Machine-learning estimates for known or invented materials

[ML-r²SCAN] Mo₆NbTa [P4/mmm]: L* = 80.6
[ML-HSE] CeZrN3H [P3m1]: estimated direct gap Eg,dir with spin-orbit coupling included = 2.24 eV
[ML-r²SCAN] Ni₃Y [P3m1]: absolute value of the spin polarization at EF = 42.1 %
[ML-r²SCAN] Ir₅MoSc₆ [Immm]: estimated Eg (with SOC) = 0.00 eV
[ML-r2SCAN+U and HSE06] double perovskite CoIrLa₂O₆: lattice contribution to the permittivity ε_latt = 14.0
[ML-r²SCAN] Ba2OCl2 [Fddd]: F_vib including zero-point energy at 50 K = 27.0 meV/atom
[ML-r2SCAN+rVV10 and r2SCAN] Au₂MgS₃SeSn [P1]: highest polar LO phonon frequency = 377 cm-1
[ML-r²SCAN] Cu2AsSe [P63/mmc]: optical reflectivity R at 633 nm = 67.1 %